Formula	Space group	Case	Theory	Remark	Result
monoclinic lutetium indium bromide (LuInBr6)	C2, monoclinic	-	ML-r2SCAN+rVV10	-	effective hole mass 2.0 m_e
Li8PbO6	R-3	F on O's site	ML-DFT-HSE06	further charges may be stable	donor level (0/+) above E_v 3.3 eV
hexagonal LiPd(10-10)/hexagonal niobium disilicide (0001) stack	-	-	ML-r2SCAN+rVV10	this method failed a lab check	W_sep 3.5 J m⁻²
P2/c LuTaO4(010) on I4/m Nb5Se4(110)	-	-	ML-r2SCAN+rVV10	this method failed a lab check	W_sep 0.8 J m⁻²